Surrogate-model predictions for materials that may not exist

When triclinic Y₈CoAl₇W₈O₄₈ (space group #1) is calculated with ML-r2SCAN+rVV10 and r2SCAN, the highest longitudinal piezoelectric constant e is 0.38 C m⁻².